Machine-learning estimates, not calculations

Formula	Theory	W$_{sep}$ [J m-2]
Fddd InOF(101) covered by Fm$\bar{3}$m PbS(100)	ML-r2SCAN+rVV10	0.53
P4$_2$/mnm RuO$_2$(101) covered by Cmcm Nb$_2$B$_3$(010)	ML-r2SCAN+rVV10	4.33